Estimated by a model fitted to DFT

HfSi2 (021) [Cmcm] on top of Tl (10-10) [P63/mmc] by surrogate r2SCAN+rVV10 => work of separation per unit area 1.11 J/m^2
BAs (111)A [F-43m] on top of CuScS2 (11-20) [P3m1] by surrogate r2SCAN+rVV10 => work of separation per unit area 1.52 J/m^2
Fm-3m Pt(111) on Imm2 Cu2SnTe3(121) by surrogate r2SCAN+rVV10 => work of separation per unit area 2.4 J/m^2
R3c Ag3AsSe3(11-20) on Cmc21 Y3GaO6(110) by surrogate r2SCAN+rVV10 => work of separation per unit area 0.64 J/m^2
NiAl(110) on ZrN(110) (rock salt structure) by surrogate r2SCAN+rVV10 (remark: this method has passed no lab check, and failed one on pairs that react) => interface separation energy 2.88 J/m^2
P63/mcm Ti5Si3(10-10) on P42/n Nb3Si(110) by surrogate r2SCAN+rVV10 => work of separation per unit area 4.73 J/m^2
Re (0001) [P63/mmc] on top of Ta2C (0001) [P-3m1] by surrogate r2SCAN+rVV10 => work of separation per unit area 5.83 J/m^2
Pm-3m NdHg(111) on Fm-3m Co2FeSi(111) by surrogate r2SCAN+rVV10 => work of separation per unit area 2.98 J/m^2